Surrogate-model predictions:

[ML-r²SCAN with HSE06 band edges] tetragonal magnesium silicon arsenide [No. 122], Al substituting for Mg (Al_Mg), optimal growth conditions for forming the defect (remark: further charges may be stable): energy of formation for net charge -1 with the electron chemical potential at the VBM = 3.48 eV
[ML-r²SCAN+rVV10 with HSE06 band edges] orthorhombic KCu2NbS4 [No. 43], K-site vacancy (V_K), optimal growth conditions for forming the defect (remark: further charges may be stable): energy of formation for net charge -1 with the electron chemical potential at the VBM = 1.67 eV
[ML-r²SCAN with HSE06 band edges] monoclinic Ca4Al2Si2O11 [No. 5], As substituting for Si (As_Si), optimal growth conditions for forming the defect (remark: further charges may be stable): energy of formation for net charge -1 with the electron chemical potential at the VBM = 5.60 eV
[ML-r²SCAN+rVV10 with HSE06 band edges] tetragonal ordered Cd0.5Zn0.5Te [No. 122], Li substituting for Zn (Li_Zn), optimal growth conditions for forming the defect (remark: further charges may be stable): energy of formation for net charge -1 with the electron chemical potential at the VBM = 0.92 eV
[ML-r²SCAN+rVV10 with HSE06 band edges] tetragonal YAgTe2 [No. 113], Zr substituting for Y (Zr_Y), optimal growth conditions for forming the defect (remark: further charges may be stable): energy of formation for net charge -1 with the electron chemical potential at the VBM = 2.41 eV
[ML-r²SCAN+rVV10 with HSE06 band edges] tetragonal Tl2CdSnS4 [No. 121], As substituting for S (As_S), optimal growth conditions for forming the defect (remark: further charges may be stable): energy of formation for net charge -1 with the electron chemical potential at the VBM = 1.71 eV
[ML-r²SCAN with HSE06 band edges] monoclinic Cu2HgGeSeS3 [No. 8], Sb substituting for Ge (Sb_Ge), optimal growth conditions for forming the defect (remark: further charges may be stable): energy of formation for net charge -1 with the electron chemical potential at the VBM = 2.50 eV
[ML-r²SCAN with HSE06 band edges] Tb2Ti2O5S2 [I4/mmm], As on S's site, in the growth that favours it most (remark: further charges may be stable): energy of formation for net charge -1 with the electron chemical potential at the VBM = 2.53 eV
[ML-r²SCAN+rVV10 with HSE06 band edges] cubic GeP4Se8 [No. 216], Ge-on-P antisite defect (Ge_P), optimal growth conditions for forming the defect (remark: further charges may be stable): energy of formation for net charge -1 with the electron chemical potential at the VBM = 0.81 eV
[ML-r²SCAN+rVV10 with HSE06 band edges] monoclinic Li2CdSnSeS3 [No. 8], Al substituting for Li (Al_Li), optimal growth conditions for forming the defect (remark: further charges may be stable): energy of formation for net charge -1 with the electron chemical potential at the VBM = 5.13 eV
[ML-r²SCAN+rVV10 with HSE06 band edges] rhombohedral SrSnTe2 [No. 166], N substituting for Sn (N_Sn), optimal growth conditions for forming the defect (remark: further charges may be stable): energy of formation for net charge -1 with the electron chemical potential at the VBM = 3.29 eV
[ML-r²SCAN+rVV10 with HSE06 band edges] monoclinic LiZnAlTe3 [No. 8], Tb substituting for Zn (Tb_Zn), optimal growth conditions for forming the defect (remark: further charges may be stable): energy of formation for net charge -1 with the electron chemical potential at the VBM = 4.49 eV